{"formula": "rhombohedral MnCl3", "sg": "No. 148", "xc": "ML-r2SCAN+U+rVV10", "remark": "without LO-TO splitting", "highest zone-center phonon frequency [cm⁻¹]": 338}
{"formula": "monoclinic TiTaVCo3Sn2Bi", "sg": "No. 8", "xc": "ML-DFT (r2SCAN)", "remark": "without LO-TO splitting", "highest zone-center phonon frequency [cm⁻¹]": 293}
{"formula": "triclinic Mg3Po6C2F40", "sg": "No. 2", "xc": "ML-r2SCAN+rVV10", "remark": "without LO-TO splitting", "highest zone-center phonon frequency [cm⁻¹]": 1099}
{"formula": "monoclinic SrCaPdO3", "sg": "No. 12", "xc": "ML-DFT (r2SCAN)", "remark": "without LO-TO splitting", "highest zone-center phonon frequency [cm⁻¹]": 633}
{"formula": "triclinic Pb2HIO6", "sg": "No. 1", "xc": "ML-DFT (r2SCAN)", "remark": "without LO-TO splitting", "highest zone-center phonon frequency [cm⁻¹]": 2626}
{"formula": "monoclinic Fe3Al2Si3O12", "sg": "No. 9", "xc": "ML-r2SCAN+U", "remark": "without LO-TO splitting", "highest zone-center phonon frequency [cm⁻¹]": 1019}
{"formula": "cubic Tl3CeY2Se6", "sg": "No. 216", "xc": "ML-r2SCAN+rVV10", "remark": "without LO-TO splitting", "highest zone-center phonon frequency [cm⁻¹]": 190}
{"formula": "triclinic TaSb3O8", "sg": "No. 2", "xc": "ML-DFT (r2SCAN)", "remark": "without LO-TO splitting", "highest zone-center phonon frequency [cm⁻¹]": 885}
{"formula": "MnRh2(SeO3)4", "sg": "C2/m", "xc": "ML-DFT (r2SCAN)", "remark": "without LO-TO splitting", "highest zone-center phonon frequency [cm⁻¹]": 824}
{"formula": "tetragonal K2ZnTiSe4", "sg": "No. 121", "xc": "ML-DFT (r2SCAN)", "remark": "without LO-TO splitting", "highest zone-center phonon frequency [cm⁻¹]": 342}
{"formula": "monoclinic CaP2O6N2H6", "sg": "No. 14", "xc": "ML-DFT (r2SCAN)", "remark": "without LO-TO splitting", "highest zone-center phonon frequency [cm⁻¹]": 3491}
{"formula": "hexagonal SrSn3O4", "sg": "No. 190", "xc": "ML-DFT (r2SCAN)", "remark": "without LO-TO splitting", "highest zone-center phonon frequency [cm⁻¹]": 627}